Estimates, from a fitted model

compound | ML-estimated bandgap [electron volts]
LaMg₃Sb₂.₉P₀.₁: 0.48
Gd₃ScO₆: 5.61
Na0.8Cs1.2Cd3Al16O28: 5.38
Ca₀.₈Ge₀.₂Se: 2.33
GeO₁.₉₆S₀.₀₄: 4.67
TiCuS₂: 0.79
Ag4Ti(GeO3)2: 2.05
Cs₃SbS₃: 2.94